Estimated by a model fitted to DFT

D03 LaMg3(111)/hexagonal Ti(10-10) was studied in ML-predicted r²SCAN+rVV10, where its work of separation equals 2.76 J/m².
cubic Y2Ti2O7(100)/tetragonal HfO2(001) was studied in ML-predicted r²SCAN+rVV10, where its work of separation equals 2.08 J/m².
anti-Ruddlesden-Popper Ca4P2O(001)/orthorhombic PbCl2(001) was studied in ML-predicted r²SCAN+rVV10, where its work of separation equals 0.61 J/m².
orthorhombic K2PtS2(011)/monoclinic AlNbO4(001) was studied in ML-predicted r²SCAN+rVV10, where its work of separation equals 0.78 J/m².
Within ML-predicted r²SCAN+rVV10, hexagonal Pt2B(0001)/NaCl-type HoAs(100) is found to have a work of separation of 2.32 J/m².
a Co(0001)/YTaO4(010) stack was studied in ML-predicted r²SCAN+rVV10 (remark: this method failed a lab check: a work of adhesion's change between two substrates), where its work of separation equals 0.95 J/m².
Within ML-predicted r²SCAN+rVV10, AuCu3-type TmIn3(111)/tetragonal Sn(101) is found to have a work of separation of 1.37 J/m².
Within ML-predicted r²SCAN+rVV10, F-43m ZnSe(110) on Pnma Sb2Se3(100) is found to have a work of separation of 0.29 J/m².
cubic PbSe(100)/cubic YNiBi(100) was studied in ML-predicted r²SCAN+rVV10, where its work of separation equals 1.54 J/m².
Within ML-predicted r²SCAN+rVV10, tetragonal WSi2(110)/hexagonal ZnS(0001)A (remark: this method failed a lab check: work of separation) is found to have a work of separation of 1.36 J/m².
orthorhombic Ti6Ge5(010)/orthorhombic Sr2Si(001) was studied in ML-predicted r²SCAN+rVV10 (remark: this method failed a lab check: work of separation), where its work of separation equals 1.67 J/m².
Within ML-predicted r²SCAN+rVV10, α-MoB(001)/hexagonal Ho(0001) is found to have a work of separation of 3.7 J/m².